ML-r2SCAN and r2SCAN+rVV10 predicts that Ba3Te2O in P-3m1 has an electronic part of the relative permittivity (εel) of 5.21.

ML-DFT (r2SCAN) predicts that Zr15Al4Si2Te3 in I-4m2, No. 119 has a ΔEf of -0.66 eV atom⁻¹.

ML-r2SCAN+rVV10 predicts that Pd(111) on IrO2(100) (rutile structure) (remark: this method failed a lab check) has an interface separation energy of 2.41 J/m2.

ML-r2SCAN+rVV10 predicts that I4/mmm La2BiO2(101) on P63/mmc Ru(0001) (remark: this method failed a lab check) has a work of separation per unit area of 1.95 J/m2.

ML-DFT (r2SCAN) predicts that Cu9Be4AuSi4B2S20 in P1 has an electronic part of the relative permittivity (εel) of 7.11.

ML-DFT (r2SCAN) gives In2GaSi2Ag3GeSe12 in I-4, No. 82 a κL (avg., isotopically pure, 300 K, r2SCAN-BTE) of 0.93 W/(m·K).

ML-r2SCAN+rVV10 predicts that CaCeBr6 in R-3, No. 148 has a hole effective mass of 3.9 m₀.

ML-r2SCAN+rVV10 gives 1L GeS on a Pt(100) electrode an unrelaxed work of adhesion of 3.13 J/m2.